Output of a DFT surrogate for possibly hypothetical materials (not calculations):

With ML-DFT-r2SCAN, we obtain for tetragonal Sc6CoCu (I4/mmm) a stiffness coefficient c12 of 39 GPa.